Estimates for ideal, clean interfaces

We ran ML-r2SCAN+rVV10 on Ti3AlC2 (0001) (P63/mmc) on top of BN (100) (F-43m) (remark: this method failed a lab check: work of separation) and found that its W_sep is 5.1 J/m².

We ran ML-r2SCAN+rVV10 on Sr(001) on Ta2O5(110) (B-type pentoxide structure) (remark: this method failed a lab check: a work of adhesion's change between two substrates) and found that its W_sep is 1.8 J/m².

We ran ML-r2SCAN+rVV10 on Cmcm ScGe2(010) on Pnma SrRuO3(010) and found that its W_sep is 4.9 J/m².

We ran ML-r2SCAN+rVV10 on LaB6 (111) (Pm-3m) on top of TiAlN2 (001) (P4/mmm) [rock salt (100)] and found that its W_sep is 1.6 J/m².

When CaSnO3 (01-12) (R-3) on top of Sr2B2O5 (100) (P21/c) is calculated with ML-r2SCAN+rVV10, the W_sep is 0.9 J/m².

We ran ML-r2SCAN+rVV10 on NbO (100) (Pm-3m) on top of AgIn5Se8 (001) (P-42m) (remark: this method failed a lab check: work of separation) and found that its W_sep is 2.3 J/m².

When La (100) (Fm-3m) on top of Cu3Au (100) (Pm-3m) is calculated with ML-r2SCAN+rVV10, the W_sep is 2.9 J/m².

We ran ML-r2SCAN+rVV10 on R-3c NaNO3(10-11) on P63mc AlN(11-20) and found that its W_sep is 0.7 J/m².

When P-421m BaS3(100) on I41/a SrMoO4(101) is calculated with ML-r2SCAN+rVV10, the W_sep is 0.5 J/m².

When Nb2AlC (0001) (P63/mmc) on top of LaCuO2 (11-20) (R-3m) is calculated with ML-r2SCAN+rVV10 (remark: this method failed a lab check: work of separation), the W_sep is 1.8 J/m².

When Co2FeSi (110) (Fm-3m) on top of Ni3Si (110) (Pm-3m) is calculated with ML-r2SCAN+rVV10, the W_sep is 4.8 J/m².

When Pt (110) (Fm-3m) on top of V3Si (110) (Pm-3n) is calculated with ML-r2SCAN+rVV10, the W_sep is 7 J/m².

When Al (100) (Fm-3m) on top of Zr3Te (100) (I-4) is calculated with ML-r2SCAN+rVV10, the W_sep is 2.7 J/m².

When AlAs (110) (F-43m) on top of ZnAl2O4 (110) (Fd-3m) is calculated with ML-r2SCAN+rVV10, the W_sep is 1.7 J/m².

We ran ML-r2SCAN+rVV10 on Pm-3m SrMg(110) on R3m InGaZnO4(11-20) (remark: this method failed a lab check: work of separation) and found that its W_sep is 2.3 J/m².

We ran ML-r2SCAN+rVV10 on Sr2Nb2O7 (010) (Cmc21) on top of CaSnO3 (10-14) (R-3) and found that its W_sep is 1.2 J/m².